Machine-learning estimates for real and hypothetical materials:

When an In0.1875Al0.0625Ga0.75As/In0.5625Ga0.4375P heterostructure, coherently strained to (001)-oriented Si0.25Ge0.75 is calculated with ML-HSE06+SOC (remark: this method failed a lab check), the conduction band step from In0.1875Al0.0625Ga0.75As to In0.5625Ga0.4375P is 0.23 eV.

We ran ML-r2SCAN+rVV10 on Pnnm FeAs2(010) on I-42d CuGaSe2(110) (remark: this method failed a lab check) and found that its ideal work of separation (W_sep) is 0.77 J/m2.

When the (10-10) surface of La3SbMgS7 (P63) (from the bulk band edges) is calculated with ML-r2SCAN, the ionization potential is 5.05 eV.

We ran ML-r2SCAN on Al0.55Si0.37La0.08O1.685 glass (remark: a learned potential made the glass) and found that its energy of formation per atom is -3.10 eV per atom.

We ran ML-r2SCAN on La2NZr6(01-13) (P-3m1, No. 164) and found that its E_vac − EF is 3.25 eV.

We ran ML-r2SCAN on KO8Ta3(021) (Cmcm, No. 63) (from the bulk band edges) and found that its ionization potential is 7.31 eV.

When aluminum vacancy migration in Al4C2SSe (Pc, No. 7) (ion charge: 1, path: the easiest) is calculated with ML-HSE06 on a learned potential's paths, the migration energy is 1.44 eV.

When In15PtSb8Si8 (C2, No. 5) is calculated with ML-r2SCAN+rVV10, the ΔHf is -0.05 eV per atom.

We ran ML-r2SCAN on Ga2Sc3 (P4_132, No. 213) and found that its ΔHf is -0.57 eV per atom.

When Zr0.55Mg0.31P0.14O1.76 glass is calculated with ML-r2SCAN+rVV10 (remark: a learned potential made the glass), the ΔE_form is -3.32 eV per atom.

We ran ML-HSE06 on Br4CsFe(001) (Pnma, No. 62) (from the bulk band edges) and found that its ionization potential is 7.59 eV.

When the interface between CdPt and a-Al2O3 is calculated with ML-r2SCAN (remark: a learned potential made the glass; this method failed a lab check), the effective work function of the metal on the dielectric is 4.37 eV.